In place of calculations or measurements, all entries below give a machine-learned model's estimate of what the named method would yield. Some random noise has been added.

Based on ML-HSE06 hybrid DFT, the incremental binding energy (separate cluster and interstitial minus the combined complex, all neutral) for the complex formed when a single Co interstitial joins a complex of one vacancy and three C on adjoining lattice sites in diamond cubic silicon (Fd-3m) is estimated at 1.98 eV.
Turning to the B_Si–Pd_Si complex in Si-I, the ML-HSE06 hybrid DFT binding energy (positive if they attract) (between neutral defects) amounts to about 0.3 eV.
The ML-HSE06 hybrid DFT number for the total cluster binding energy of a dopant-vacancy complex of composition Te3SiV in diamond-cubic germanium (Fd-3m, #227) (remark: all defects neutral) is 6.9 eV.
Checked the ML-HSE06 hybrid DFT association energy (neutral defects, positive = bound) for the (Zrᵢ–Hf_{Ge}) defect complex in α-Ge and got 1.4 eV.
The ML-HSE06 hybrid DFT pair binding energy (neutral pair from neutral constituents, isolated defects minus complex) for a complex of a nitrogen substitutional and interstitial chlorine in diamond-cubic Ge (Fd-3m, #227) is about 2.2 eV.
The predicted binding energy E_b for neutral pair from neutral constituents (energy released on pairing) for Fe_Si-As_Ge in zinc-blende SiGe (F-43m, No. 216, compositionally ordered alloy), using ML-HSE06 hybrid DFT, is 2.0 eV.
In the ML-HSE06 hybrid DFT description of a monovacancy with two C substituted in its first shell in germanium after capturing one Ru atom in an interstitial position (remark: all defects neutral), the stepwise interstitial binding energy is 4.3 eV.
Our ML-HSE06 hybrid DFT estimate of the binding energy (positive if they attract) (between neutral defects) for the (Zr_i–Sr_Si) defect complex in zinc blende Si0.5Ge0.5 (F-43m, No. 216, an ordered alloy) is 2.6 eV.
Next is a pair made of a substitutional tantalum dopant and an interstitial vanadium atom in Si, where ML-HSE06 hybrid DFT puts the binding energy (positive if they attract) (between neutral defects) at 1.8 eV.
Based on ML-HSE06 hybrid DFT, the stepwise interstitial binding energy for the vacancy-dopant cluster Sn4V in diamond cubic Si after capturing an extra Pt atom between lattice sites (remark: all defects neutral) is estimated at 1.7 eV.
